These calculated values have been blurred a little, so none is exact

approximate HSE06 predicts that a nearest-neighbor pair of Cl on the O site and a C atom occupying an Al site in alpha-Al2O3 [R-3c] (remark: C_Al–Cl_O(-3) has rearranged away from the named sites; C_Al–Cl_O can rearrange into a lower defect; the host may rearrange around C_Al(-3)) has a binding energy (positive if they attract) (C_Al(-3) + Cl_O(+1) + e⁻ → C_Al–Cl_O(-3)) of 4.83 eV.
approximate HSE06 gives the V_Si-H_i complex in α-quartz SiO2 a binding energy (positive if they attract) (v_Si(0) + H_i(+1) → v_Si–H_i(+1)) of 1.98 eV.
approximate HSE06 gives F occupying one O site and Sr on the Hf sublattice side by side in monoclinic HfO2 [P21/c] (remark: the host may rearrange around F_O–Sr_Hf(+1); the host may rearrange around Sr_Hf(0)) a fixed-charge binding energy (q = +1) of 0.75 eV.
approximate HSE06 gives an interstitial Be atom in the first coordination shell of substitutional Ca on the Ga site in wurtzite GaN an association energy for Ca_Ga(-1) + Be_i(+2) → Ca_Ga–Be_i(+1) of 1.3 eV.
approximate HSE06 gives the B_Si-V_C complex in 4H-SiC a pair binding energy at total charge 0 of 2.34 eV.
approximate HSE06 gives Mg on Al's site next to a vacancy of Al in wurtzite AlN (remark: Mg_Al–v_Al can rearrange into a lower defect; v_Al can rearrange into a lower defect) a complex binding energy for total charge -1 of -0.46 eV.
approximate HSE06 gives Cl on O's site next to Mg on Zr's site in m-ZrO2 a stabilization energy of the pair in Cl_O(+1) + Mg_Zr(-2) → Cl_O–Mg_Zr(-1) of 1.19 eV.